Ge<sub>3</sub>Co [Cmcm] | ML-r2SCAN meta-GGA | maximum on-site magnetic moment 0.64 Bohr magnetons
Li<sub>5</sub>Mn<sub>4</sub>Si<sub>6</sub>O<sub>20</sub> [P1] | ML-r²SCAN+U | maximum on-site magnetic moment 3.9 Bohr magnetons